Every entry in this file is a machine-learned estimate of what the listed functional would return, not a calculated or measured result. Some random noise has been added.

In the ML-predicted r2SCAN description of substitutional Bi on the Ge site in the interfacial region of MoAl5/Ge(111) (remark: an idealized interface), the bulk-to-interface segregation energy is -1.4 eV.
With the ML-predicted r2SCAN functional, the segregation energy (negative when the best interface site is more stable than a site inside the semiconductor) for one F atom in an interstitial position at the plane of contact between PdGe and Ge(001) (remark: an idealized interface) works out to about -1.38 eV.
The ML-predicted r2SCAN+rVV10 data give the relaxed work of separation (cost per unit area of detaching the film, with the impurity on the more favourable face) for Sn(100) on CoSi2(110) (fluorite structure) with Cl at 6.7 atoms per nm² between them (remark: this method has passed no lab check, and failed one on pairs that react) as 0.3 J/m2.
The binding energy Eb for neutral defects (isolated defects minus complex) obtained with ML-predicted HSE06 for the Y_Al-Co_i complex in θ-alumina is 0.15 eV.
Next is a pair made of Zr substituting for Si and an Al interstitial defect (Zr_Si–Alᵢ) in zinc-blende SiGe (modeled as an ordered alloy), where ML-predicted HSE06 puts the Eb for neutral defects (energy cost of separating the pair) at 3.0 eV.
We consider the Mn interstitial at the boundary between Si(001) and a film of TiIr3 (remark: an idealized interface), for which the ML-predicted r2SCAN segregation energy (energy change on moving the dopant from inside the semiconductor to its most stable interface site) is -2.5 eV.
For the vacancy-dopant cluster NMg2V in diamond-cubic Ge, ML-predicted HSE06 gives the total binding energy (neutral cluster relative to all its separate neutral parts, positive if bound) as 3.9 eV.
The relaxed separation work that ML-predicted r2SCAN+rVV10 assigns to the Ru(0001)/MoO2(010) (tugarinovite structure) interface after the addition of H impurities at 2.5e14 cm⁻² (remark: this method has passed no lab check, and failed one on pairs that react) is 2.2 J/m2.
For As on Te's site next to interstitial Na in ZnTe (F-43m), the association energy (neutral defects, energy cost of separating the pair) expected from ML-predicted HSE06 is 2.2 eV.
